Machine-learning estimates, not calculations

- ScSi(010)/TlBr(110) stack: surrogate r2SCAN+rVV10 (remark: this method failed a lab check: work of separation) work of separation 1.03 J/m²
- VB(001)/MoSi₂(101) stack: surrogate r2SCAN+rVV10 work of separation 3.95 J/m²
- Yb(111)/CuTe(001) stack: surrogate r2SCAN+rVV10 work of separation 1.39 J/m²
- Ba₄Sb₂O(001)/MgGeN₂(010) stack: surrogate r2SCAN+rVV10 work of separation 0.91 J/m²
- Im-3m Cr(100) on R-3m GaGeTe(0001): surrogate r2SCAN+rVV10 (remark: this method failed a lab check: work of separation) work of separation 0.78 J/m²
- Ti₂O₃(011̄2)/4H SiC(112̄0) stack: surrogate r2SCAN+rVV10 (remark: this method failed a lab check: work of separation) work of separation 2.63 J/m²
- Bi₂SiO₅(100)/PrScO₃(100) stack: surrogate r2SCAN+rVV10 work of separation 1.95 J/m²
- Pm-3m LaMg(111) on I4/mcm Mo5Si3(110): surrogate r2SCAN+rVV10 work of separation 2.6 J/m²
- LaTe(100)/Cu(111) stack: surrogate r2SCAN+rVV10 work of separation 1.62 J/m²
- P21/c Sr2B2O5(001) on P63mc ZnO(10-10): surrogate r2SCAN+rVV10 work of separation 1.51 J/m²
- Ba₂Nb₅O₉(001)/LiBr(100) stack: surrogate r2SCAN+rVV10 (remark: this method failed a lab check: work of separation) work of separation 0.69 J/m²
- HfSi(110)/CoPt(001) stack: surrogate r2SCAN+rVV10 work of separation 4.59 J/m²
- Ca(001) coating on rock salt-structured LiF(110): surrogate r2SCAN+rVV10 (remark: this method failed a lab check: a work of adhesion's change between two substrates) work of separation 0.58 J/m²
- ScGe₂(010)/TmOI(001) stack: surrogate r2SCAN+rVV10 (remark: this method failed a lab check: work of separation) work of separation 0.79 J/m²
- BaNbO₃(100)/HoRh(111) stack: surrogate r2SCAN+rVV10 work of separation 2.54 J/m²
- NbO(100)/ThRh₃(111) stack: surrogate r2SCAN+rVV10 work of separation 3.91 J/m²
- Ni₂Si(100)/Hf₂Te(100) stack: surrogate r2SCAN+rVV10 work of separation 2.95 J/m²
- BaS₃(100)/AuI(001) stack: surrogate r2SCAN+rVV10 work of separation 0.25 J/m²
- P4/mmm Sr2Nb5O9(001) on Pm-3m ScPd3(100): surrogate r2SCAN+rVV10 work of separation 2.19 J/m²
- VRh₃(100)/Ti₃O(0001) stack: surrogate r2SCAN+rVV10 work of separation 6 J/m²
- Ir(001) coating on N-terminated δ-MoN-structured MoN(112̄0): surrogate r2SCAN+rVV10 (remark: this method has passed no lab check, and failed one on pairs that react) work of separation 2.75 J/m²
- NiAl(110) coating on B-terminated CuAl2-structured Ta₂B(001): surrogate r2SCAN+rVV10 (remark: this method has passed no lab check, and failed one on pairs that react) work of separation 3.59 J/m²
- Ag(111)/TmMg(110) stack: surrogate r2SCAN+rVV10 work of separation 2.35 J/m²
- rock-salt NbN(100)/ZnAs₂(010) stack: surrogate r2SCAN+rVV10 (remark: this method failed a lab check: work of separation) work of separation 0.69 J/m²
- Pm-3m ZrRu(100) on Pm-3m SrTl(110): surrogate r2SCAN+rVV10 work of separation 2.69 J/m²
- V(110)/La₂Sn₂O₇(100) stack: surrogate r2SCAN+rVV10 (remark: this method failed a lab check: work of separation) work of separation 3.71 J/m²
- Hf₅Ge₃(101̄0)/HfS₂(0001) stack: surrogate r2SCAN+rVV10 (remark: this method failed a lab check: work of separation) work of separation 2.02 J/m²
- Co₂FeAl(110)/CuGaO₂(011̄2) stack: surrogate r2SCAN+rVV10 (remark: this method failed a lab check: work of separation) work of separation 1.68 J/m²
- ThRh₃(111)/CuAl₂(110) stack: surrogate r2SCAN+rVV10 work of separation 3.79 J/m²
- Mg(0001)/Cu₃Au(111) stack: surrogate r2SCAN+rVV10 work of separation 2.31 J/m²
- Nb₃B₂(110)/SnO₂(100) stack: surrogate r2SCAN+rVV10 (remark: this method failed a lab check: work of separation) work of separation 4.69 J/m²
- TmAu(100)/Sr₂Ru₃O₁₀(101̄) stack: surrogate r2SCAN+rVV10 work of separation 5.17 J/m²